Surrogate-model predictions

| compound | theory | remark | work of separation [J m-2] |
|---|---|---|---|
| NaInS2 (10-14) [R-3m] on top of Cu3NbSe4 (110) [P-43m] | estimated r2SCAN+rVV10 | - | 0.7 |
| SiO2 (101) [P43212] on top of CuInS2 (110) [I-42d] | estimated r2SCAN+rVV10 | - | 1.5 |
| Cmcm ZrSi2(010) on Fd-3m YIr2(100) | estimated r2SCAN+rVV10 | - | 5 |
| PdCu3 (110) [Pm-3m] on top of Fe (110) [Im-3m] | estimated r2SCAN+rVV10 | - | 3.7 |
| TcP3 (100) [Pnma] on top of ZnO (10-10) [P63mc] | estimated r2SCAN+rVV10 | - | 1.5 |
| Ru (10-10) [P63/mmc] on top of Cu2HgSiTe4 (001) [I-42m] | estimated r2SCAN+rVV10 | this method failed a lab check: work of separation | 2.2 |
| W (110) [Im-3m] on top of VTc (100) [Pm-3m] | estimated r2SCAN+rVV10 | - | 5.7 |
| PtSn2 (111) [Fm-3m] on top of LaOF (101) [P4/nmm] | estimated r2SCAN+rVV10 | this method failed a lab check: work of separation | 0.6 |
| Pt (111) [Fm-3m] on top of TaGe2 (0001) [P6222] | estimated r2SCAN+rVV10 | - | 4.7 |
| AlO2H (100) [Pnma] on top of SbI3 (0001) [R-3] | estimated r2SCAN+rVV10 | - | 0.2 |
| NdGa2 (10-11) [P6/mmm] on top of ZrAl3 (001) [I4/mmm] | estimated r2SCAN+rVV10 | - | 2.3 |
| Co(0001) on ZnF2(110) (rutile structure) | estimated r2SCAN+rVV10 | this method failed a lab check: a work of adhesion's change between two substrates | 0.7 |
| MgO2H2 (0001) [P-3m1] on top of Nb2O5 (100) [C2/c] | estimated r2SCAN+rVV10 | - | 0.5 |
| ScPd3 (100) [Pm-3m] on top of Nd2O2Se (01-11) [P-3m1] | estimated r2SCAN+rVV10 | this method failed a lab check: work of separation | 1.5 |
| MgSiN2 (100) covered by Nb (110) | estimated r2SCAN+rVV10 | this method failed its lab check | 2.6 |
| Hf3Ge2 (110) [P4/mbm] on top of ZrSi (001) [Cmcm] | estimated r2SCAN+rVV10 | - | 4 |
| PdCu3 (100) [Pm-3m] on top of Bi3Se4 (0001) [R-3m] | estimated r2SCAN+rVV10 | - | 1.6 |
| CaWO4 (001) covered by Na (110) | estimated r2SCAN+rVV10 | this method failed a lab check: a work of adhesion's change between two substrates | 0.5 |
| Fm-3m Cu(110) on Cc Cu2SiS3(010) | estimated r2SCAN+rVV10 | this method failed a lab check: work of separation | 1.7 |
| Sn-terminated CaSnO3 (010) covered by Ag (111) | estimated r2SCAN+rVV10 | this method failed a lab check: a work of adhesion's change between two substrates | 1.2 |
| PdTe (10-10) [P63/mmc] on top of SrZnO2 (001) [Pnma] | estimated r2SCAN+rVV10 | this method failed a lab check: work of separation | 0.7 |
| TiSb2 (112) [I4/mcm] on top of NbBO4 (100) [I41/amd] | estimated r2SCAN+rVV10 | this method failed a lab check: work of separation | 1.6 |
| P63/mmc MoSe2(0001) on P-3m1 Ge2Sb2Te5(0001) | estimated r2SCAN+rVV10 | - | 0.3 |
| CdSe (100) [F-43m] on top of HfS2 (0001) [P-3m1] | estimated r2SCAN+rVV10 | - | 0.3 |